Machine-learning estimates, not calculations

When Zn substituting for Hf beside a Ti_Hf substitution in Hf0.5Zr0.5O2 in hafnia's polar orthorhombic form, with Hf and Zr in alternate (001) planes is calculated with ML-estimated HSE06 (remark: shallow levels aren't counted), the +2/+1 level, VBM-referenced is 0.45 eV.

When the 1NN complex of a single Mn atom replacing Ge with interstitial Cu in quartz-type GeO2 is calculated with ML-HSE06 (remark: shallow levels aren't counted), the +1/0 level relative to the VBM is 2.9 eV.